ML-r2SCAN predicts that Sr2Pd5Co4 (space group Fmmm) has a shear modulus of 39 GPa. ML-r²SCAN+rVV10 with HSE06 band edges gives the Nb(110)–ML ZrS3 interface (remark: this method failed a lab check) an n-type SBH of 0.0 eV. ML-r2SCAN predicts that CaEr2Si3O10 (space group P21/m) has a K0 of 115 GPa. ML-r²SCAN+rVV10 with HSE06 band edges predicts that F-43m InAs(110) on Pnma CaBr2(100) has a valence band offset of the film with respect to the substrate of 2.5 eV. an ML model of a dielectric-dependent hybrid+SOC predicts that the junction between β-In0.25Al0.75GaO3 and β-Al0.5In0.25Ga1.25O3 grown on β-Al0.5Ga1.5O3(010) (remark: this method failed a lab check) has a valence band offset of the first layer with respect to the second layer of -0.1 eV. ML-r²SCAN+rVV10 predicts that Li3Cu16Sn24Ge14 (space group Pm-3m) has a K0 of 72 GPa. ML-r2SCAN predicts that LaYZn2O5 (space group Pca21) has a predicted energy gap of 2.2 eV. ML-r²SCAN+rVV10 with HSE06 band edges gives Sr(111) on top of MgO(001) (rock salt structure) an n-type SBH of 2.1 eV. ML-r²SCAN+rVV10 gives Sn(100) on top of NaTaO3(001) (orthorhombic perovskite structure) (remark: this method failed a lab check) a work of separation of 0.5 J/m^2. ML-r2SCAN gives La3Ag5Zn6 (space group Immm) a ΔEf of -0.3 eV per atom. ML-r²SCAN+rVV10 predicts that the (001) surface of K2YNpTe4 (space group P2/m) has a surface energy of 0.5 J/m^2. ML-r²SCAN+rVV10 predicts that amorphous Cu70Sr30 oxide (remark: a learned potential made the glass) has a gravimetric density of 5.1 g/cc.